Approximate values: calculated results with some random noise added.

The value we adopt for the approximate r²SCAN E(P site, 1st atomic layer of In0.5Ga0.5P) − E(main interface site) of Te in place of P at the interface of In0.5Al0.5P on In0.5Ga0.5P(001) (1.55×10¹⁴ per cm²) is 0.0 eV.
Result for the largely disordered Au3Al–a-Al2O3 interface, interfacial oxygen 4.5 nm⁻² (remark: a learned potential made the glass), approximate r²SCAN level, ideal work of separation with unrelaxed surfaces: 3.52 J/m².
With the approximate HSE06 functional, the binding energy Eb (B(Ge)′ + Ga(Ge)′ → (B(Ge)-Ga(Ge))′′, positive = bound) for substitutional Ga paired with substitutional B in Ge works out to -0.26 eV.
We consider a Sn substitutional on Ga paired with a N substitutional on O in InGaZnO4 (P2/m, long-range-ordered alloy), for which the approximate PBE0 binding energy Eb (N(O)′ + Sn(Ga)^• → (N(O)-Sn(Ga))^×, positive = bound) is 0.37 eV.
Approximate r²SCAN+rVV10 with HSE06 band edges valence band offset (MoSe2 relative to PtSeTe) for PtSeTe/MoSe2 bilayer (remark: this method failed a lab check: barrier for holes): -1.21 eV.
According to approximate r²SCAN+rVV10 with HSE06 band edges, the valence band offset (KF relative to TlCl) for the Fm-3m KF(100)/Pm-3m TlCl(100) interface equals -2.8 eV.
